According to ML-HSE, Si₀.₅₈Al₀.₃₄Sr₀.₀₈O₀.₉₁₂N₀.₅₅₉ glass (remark: a learned potential made the glass) has an estimated electronic gap counting tail states of 4.39 eV.
At the ML-HSE level, amorphous Al63Si26Y11 oxide (remark: a learned potential made the glass) shows an estimated electronic gap counting tail states of 5.51 eV.
According to ML-r²SCAN, Si₀.₉₄Ti₀.₀₆O₁.₆₈₇N₀.₂₀₉ glass (remark: a learned potential made the glass) has an estimated electronic gap counting tail states of 2.71 eV.
At the ML-HSE level, (SiO₂)₀.₇₃₄(Y₂O₃)₀.₂₀₉(Ga₂O₃)₀.₀₅₇ glass (remark: a learned potential made the glass) shows an estimated electronic gap counting tail states of 5.65 eV.
At the ML-r2SCAN+D3 level, amorphous Si21Sb6Te49Se24 (remark: a learned potential made the glass) shows an estimated bandgap energy with band tails omitted of 1.39 eV.
At the ML-r²SCAN level, amorphous Mg72Si28 oxide (remark: a learned potential made the glass) shows an estimated electronic gap counting tail states of 3.93 eV.
At the ML-HSE level, Ga₈Sb₃₀Te₆₂ glass (remark: a learned potential made the glass) shows an estimated bandgap energy with band tails omitted of 1.27 eV.
At the ML-HSE level, (Y₂O₃)₀.₄₇₄(Al₂O₃)₀.₂₈₁(SiO₂)₀.₁₂₃(TiO₂)₀.₁₂₃ glass (remark: a learned potential made the glass) shows an estimated electronic gap counting tail states of 4.81 eV.
According to ML-HSE, Ge₁₉Si₁₇Sb₄₉Se₁₅ glass (remark: a learned potential made the glass) has an estimated bandgap energy with band tails omitted of 1.35 eV.
According to ML-r²SCAN, Al₀.₇₂Ti₀.₂₈O₁.₁₁₃N₀.₃₅₁ glass (remark: a learned potential made the glass) has an estimated electronic gap counting tail states of 2.36 eV.
At the ML-r²SCAN level, Si₀.₆₄Al₀.₃₆O₁.₁₀₈N₀.₄₇₅ glass (remark: a learned potential made the glass) shows an estimated electronic gap counting tail states of 3.71 eV.
At the ML-HSE level, Ga₆Ge₂₁Te₇₃ glass (remark: a learned potential made the glass) shows an estimated bandgap energy with band tails omitted of 1.25 eV.
At the ML-r²SCAN level, amorphous Sb87Ta13 oxide (remark: a learned potential made the glass) shows an estimated electronic gap counting tail states of 2.52 eV.
According to ML-r²SCAN, amorphous Y52Ta31Si17 oxide (remark: a learned potential made the glass) has an estimated electronic gap counting tail states of 4.09 eV.
According to ML-HSE, amorphous Si80Y20 oxynitride with 17% N (remark: a learned potential made the glass) has an estimated electronic gap counting tail states of 4.86 eV.
According to ML-HSE, La₀.₆₂Si₀.₃₃Al₀.₀₅O₁.₄₇₃N₀.₁₂₈ glass (remark: a learned potential made the glass) has an estimated electronic gap counting tail states of 4.74 eV.
At the ML-HSE level, Si₁₉Sb₁₂Se₆₉ glass (remark: a learned potential made the glass) shows an estimated bandgap energy with band tails omitted of 2.42 eV.
According to ML-r²SCAN, (SiO₂)₀.₅₇(TiO₂)₀.₃₁₃(Al₂O₃)₀.₁₁₇ glass (remark: a learned potential made the glass) has an estimated electronic gap counting tail states of 3.12 eV.
According to ML-HSE, Si₃₀Sb₁₁Se₁₀S₄₉ glass (remark: a learned potential made the glass) has an estimated bandgap energy with band tails omitted of 2.85 eV.
At the ML-r²SCAN level, amorphous Sb oxynitride with 27% N (remark: a learned potential made the glass) shows an estimated electronic gap counting tail states of 1.98 eV.
At the ML-r²SCAN level, (MgO)₀.₇₂₆(Al₂O₃)₀.₂₇₄ glass (remark: a learned potential made the glass) shows an estimated electronic gap counting tail states of 3.59 eV.
At the ML-HSE level, amorphous Si55Sc45 oxynitride with 39% N (remark: a learned potential made the glass) shows an estimated electronic gap counting tail states of 4.11 eV.
According to ML-HSE, amorphous Mg35Al33Ta22Si10 oxide (remark: a learned potential made the glass) has an estimated electronic gap counting tail states of 5.16 eV.
According to ML-HSE, amorphous Al70Ti17As13 oxide (remark: a learned potential made the glass) has an estimated electronic gap counting tail states of 4.50 eV.
At the ML-HSE level, (Al₂O₃)₀.₄₄₄(GeO₂)₀.₅₁₉(Sc₂O₃)₀.₀₃₇ glass (remark: a learned potential made the glass) shows an estimated electronic gap counting tail states of 4.91 eV.
At the ML-HSE level, amorphous Al45Si45Sr10 oxynitride with 11% N (remark: a learned potential made the glass) shows an estimated electronic gap counting tail states of 4.70 eV.
At the ML-r²SCAN level, Ge₀.₈₃Sc₀.₁₃Al₀.₀₄O₁.₄₁₇N₀.₃₃₂ glass (remark: a learned potential made the glass) shows an estimated electronic gap counting tail states of 2.91 eV.
According to ML-r²SCAN, amorphous Si61Al27Sr12 oxynitride with 35% N (remark: a learned potential made the glass) has an estimated electronic gap counting tail states of 3.50 eV.
At the ML-r2SCAN+D3 level, Si₁₆As₉Se₇₅ glass (remark: a learned potential made the glass) shows an estimated bandgap energy with band tails omitted of 1.89 eV.
At the ML-r2SCAN+D3 level, Ge₉Sb₅₄Te₃₇ glass (remark: a learned potential made the glass) shows an estimated bandgap energy with band tails omitted of 0.93 eV.
According to ML-r2SCAN+D3, Ge₄₂Te₅₈ glass (remark: a learned potential made the glass) has an estimated bandgap energy with band tails omitted of 0.91 eV.
At the ML-r²SCAN level, Si₀.₆₉Al₀.₂₄Y₀.₀₇O₁.₅₀₇N₀.₂₂₅ glass (remark: a learned potential made the glass) shows an estimated electronic gap counting tail states of 3.95 eV.